Machine-learning estimates, not calculations

Formula; Method; Remark; Work of separation [J m-2]
rhombohedral TlBiTe₂(0001)/trigonal Nd₂O₂Se(0001) junction; ML-r2SCAN+rVV10; -; 0.3
hexagonal Hf₅Al₃N(101̄0)/cubic CdS(100) junction; ML-r2SCAN+rVV10; this method failed a lab check: work of separation; 2.3
hexagonal Lu(0001)/cubic CuI(110) junction; ML-r2SCAN+rVV10; this method failed a lab check: work of separation; 1.8
film of Na(110) on Ta₂C(011̄1); ML-r2SCAN+rVV10; this method has passed no lab check, and failed one on pairs that react; 1.3
Fm-3m Pd(100) on F-43m ZnTe(100); ML-r2SCAN+rVV10; this method failed a lab check: work of separation; 2.3
cubic GaAs(100)/rhombohedral LaCuO₂(011̄2) junction; ML-r2SCAN+rVV10; -; 1
hexagonal Tl(101̄1)/cubic SrS(100) junction; ML-r2SCAN+rVV10; this method failed a lab check: work of separation; 0.5
Fm-3m Cu(111) on I4/mcm W2B(101); ML-r2SCAN+rVV10; -; 3.8
Fd-3m LaRu2(110) on C2/c Y2MoO6(010); ML-r2SCAN+rVV10; this method failed a lab check: work of separation; 2.2
Pnma MoGe2(001) on I4/mmm NbGa3(112); ML-r2SCAN+rVV10; -; 3
tetragonal W₂B(101)/orthorhombic WTe₂(001) junction; ML-r2SCAN+rVV10; -; 1.5
cubic NdHg(110)/tetragonal Pd₄S(110) junction; ML-r2SCAN+rVV10; -; 3.5
tetragonal Nb₃B₂(100)/hexagonal Tc(101̄1) junction; ML-r2SCAN+rVV10; -; 5.4
film of Li(110) on Mo₅Si₃(101); ML-r2SCAN+rVV10; this method has passed no lab check, and failed one on pairs that react; 2.2
film of Pd(001) on PbWO₄(101); ML-r2SCAN+rVV10; this method failed a lab check: a work of adhesion's change between two substrates; 0.9
cubic RuAl(110)/trigonal ZrSe₂(0001) junction; ML-r2SCAN+rVV10; this method failed a lab check: work of separation; 1.1
Fm-3m Al(100) on P4/mbm Mo3B2(100); ML-r2SCAN+rVV10; -; 3.9
cubic CaSe(100)/cubic CsPbBr₃(100) junction; ML-r2SCAN+rVV10; -; 0.6
tetragonal Zr₃Te(110)/cubic SiGe(110) junction; ML-r2SCAN+rVV10; this method failed a lab check: work of separation; 4
orthorhombic SrSn(001)/tetragonal TbVO₄(100) junction; ML-r2SCAN+rVV10; this method failed a lab check: work of separation; 0.9
Fd-3m YRh2(110) on Fm-3m MnS(100); ML-r2SCAN+rVV10; this method failed a lab check: work of separation; 2
cubic Al(100)/orthorhombic TiSi(210) junction; ML-r2SCAN+rVV10; -; 2.2
Cc Cu2GeS3(010) on F-43m BN(110); ML-r2SCAN+rVV10; -; 0.8
trigonal Ta₂C(011̄1)/tetragonal AlInP₂(100) [zincblende (110)] junction; ML-r2SCAN+rVV10; this method failed a lab check: work of separation; 2.4
hexagonal Tc(0001)/orthorhombic HfSi₂(001) junction; ML-r2SCAN+rVV10; -; 4.4
trigonal Ta₂N(101̄0)/orthorhombic ScGe(001) junction; ML-r2SCAN+rVV10; -; 3
Pm-3m Ti3AlN(110) on Pmc21 ScAlN2(110) [wurtzite (10-10)]; ML-r2SCAN+rVV10; this method failed a lab check: work of separation; 3.1
film of RuAl(110) on Ti-terminated CaTiO₃(010); ML-r2SCAN+rVV10; this method failed a lab check: a work of adhesion's change between two substrates; 1.8
P42/mnm MgF2(101) on P-3m1 BaMg2As2(10-11); ML-r2SCAN+rVV10; -; 0.6
triclinic Te₃SeO₈(001)/monoclinic La₂SiO₅(010) junction; ML-r2SCAN+rVV10; -; 0.7
hexagonal Zr(101̄1)/trigonal Si₃N₄(101̄0) junction; ML-r2SCAN+rVV10; this method failed a lab check: work of separation; 3.8
cubic V₃Sn(111)/4H SiC(101̄0) junction; ML-r2SCAN+rVV10; this method failed a lab check: work of separation; 3.7